ML estimates for known or invented materials (not calculations):

Q: What does ML-r2SCAN+rVV10 give for melt-quenched amorphous Te0.58Nb0.28Ge0.09Bi0.05Ox (remark: a learned potential made the glass)?
A: The ρ is 5.30 g/cm3.

Q: What does ML-r2SCAN+rVV10 give for melt-quenched amorphous P0.38Ca0.29Hf0.23Al0.1Ox (remark: a learned potential made the glass)?
A: The ρ is 4.27 g/cm3.

Q: What does ML-r2SCAN give for amorphous Ni47Co43Mg10 (remark: a learned potential made the glass)?
A: The ρ is 8.04 g/cm3.

Task: estimate the ML-r2SCAN+rVV10 result for amorphous Mo61Si25Zr14 oxide (remark: a learned potential made the glass).
Answer: ρ 4.13 g/cm3

Q: What does ML-r2SCAN+rVV10 give for amorphous Si65Zn15Ca15Ga5 oxide (remark: a learned potential made the glass)?
A: The ρ is 2.86 g/cm3.

Q: What does ML-r2SCAN+rVV10 give for melt-quenched amorphous Ga–Ge–S (10 at.% Ga, 61 at.% Ge and 29 at.% S) (remark: a learned potential made the glass)?
A: The ρ is 4.41 g/cm3.

Q: What does ML-r2SCAN+rVV10 give for amorphous Ge46Te40Se14 (remark: a learned potential made the glass)?
A: The ρ is 5.32 g/cm3.

Task: estimate the ML-r2SCAN+rVV10 result for melt-quenched amorphous Sn0.49Mg0.33Al0.18Ox (remark: a learned potential made the glass).
Answer: ρ 5.19 g/cm3

Q: What does ML-r2SCAN+rVV10 give for melt-quenched amorphous Ti0.49Al0.42Y0.09Ox (remark: a learned potential made the glass)?
A: The ρ is 3.80 g/cm3.

Task: estimate the ML-r2SCAN+rVV10 result for melt-quenched amorphous As–Sb–Se (24 at.% As, 18 at.% Sb and 58 at.% Se) (remark: a learned potential made the glass).
Answer: ρ 4.80 g/cm3

Q: What does ML-r2SCAN+rVV10 give for amorphous Ge33Se48Te19 (remark: a learned potential made the glass)?
A: The ρ is 4.56 g/cm3.

Q: What does ML-r2SCAN+rVV10 give for melt-quenched amorphous TaSrHfOx (Ta:Sr:Hf = 89:8:3) (remark: a learned potential made the glass)?
A: The ρ is 7.41 g/cm3.

Q: What does ML-r2SCAN+rVV10 give for amorphous Si91In9 oxide (remark: a learned potential made the glass)?
A: The ρ is 2.55 g/cm3.

Task: estimate the ML-r2SCAN+rVV10 result for amorphous In64Al36 oxynitride with 13% N (remark: a learned potential made the glass).
Answer: ρ 5.72 g/cm3

Q: What does ML-r2SCAN give for a-Fe–Al–Zr (54 at.% Fe, 41 at.% Al and 5 at.% Zr) (remark: a learned potential made the glass)?
A: The ρ is 5.58 g/cm3.

Task: estimate the ML-r2SCAN+rVV10 result for melt-quenched amorphous Ti0.6Si0.25Nb0.15Ox (remark: a learned potential made the glass).
Answer: ρ 3.53 g/cm3